## WMn2Ni8 in Immm
ML-DFT (r2SCAN) results
square root of the mean-square Fermi velocity: 2.18 ×10⁵ m/s

## Bi₆NiO₁₅P₂ in C2
ML-r2SCAN shifted to the HSE06 gap with spin–orbit coupling results
birefringence at 589 nm: 0.088

## Sn4TeSe3 in Pm
ML-hybrid DFT (HSE06) results
predicted minimum direct band gap with spin-orbit coupling: 0.89 eV

## TaMnRuZn in P-1
ML-r2SCAN+rVV10 results
energy of the lowest non-ferromagnetic order relative to the ferromagnetic state: -73 meV per magnetic atom